Machine-learning estimates, not calculations

Q: What does ML-predicted r2SCAN+rVV10 give for I41/amd Sn(100) on P21/c MoO2(100)?
A: The work of separation per unit area is 0.79 J m-2.